Rough figures, taken from calculations and perturbed at random

{"compound": "zinc-blende CdTe", "system": "chlorine diffusing interstitially, charge state -1", "method": "approximate hybrid DFT (HSE06)", "migration energy (E_m) for three-dimensional transport [eV]": 0.64}